Machine-learning estimates, not calculations

[ML-predicted r2SCAN+rVV10] P6/mmm niobium diboride (10-11)/Fm-3m vanadium nitride (100): work of separation per unit area = 2 J/m^2
[ML-predicted r2SCAN+rVV10] P63/mmc dysprosium(10-10)/P63/mmc Ti2GaN(10-11): work of separation per unit area = 2.7 J/m^2